Machine-learning estimates, not calculations

Task: estimate the estimated HSE06 result for a nearest-neighbor pair of strontium on the hafnium site and silver on the hafnium site in monoclinic HfO2 in P21/c (remark: shallow levels aren't counted).
Answer: energy of the 0/-1 transition above the valence band top 0.79 eV

Q: What does ML-HSE06 give for the 1NN complex of the Na_i defect with interstitial Ni in cubic BN (remark: shallow levels aren't counted)?
A: The transition level above valence band (+1/0) is 4.38 eV.

Q: What does surrogate HSE06 give for a nearest-neighbor pair of a H interstitial and K on the Si site in zinc-blende SiGe in F-43m (an ordered alloy) (remark: shallow levels aren't counted)?
A: The -1/-2 ionization level above the VBM is 0.7 eV.

Task: estimate the ML-estimated HSE06 result for the first-neighbour pair formed by B on the C sublattice and one Fe atom in place of a host C atom in 4H-SiC (remark: shallow levels aren't counted).
Answer: thermodynamic -1/-2 level above the valence band 2.6 eV

Q: What does estimated HSE06 give for the Si_Hf substitutional defect and Cd occupying one Zr site side by side in HfZrO4 in Pc (an ordered alloy) (remark: shallow levels aren't counted)?
A: The transition level above valence band (-1/-2) is 1.38 eV.

Task: estimate the ML-HSE06 result for a single O interstitial directly beside one Be atom in place of a host C atom in diamond (C) (remark: shallow levels aren't counted).
Answer: ε(0/-1) referenced to the valence band edge 2.61 eV

Q: What does ML-estimated HSE06 give for the P_Al-Zn_Al complex in wurtzite AlN in P63mc (remark: shallow levels aren't counted)?
A: The E(-1/-3) − E_VBM is 5.41 eV.

Task: estimate the estimated HSE06 hybrid DFT result for interstitial F next to interstitial vanadium (V, which isn't a vacancy) in α-quartz SiO2 in P3221 (remark: shallow levels aren't counted).
Answer: transition level ε(1-/0) measured from the VBM 6.72 eV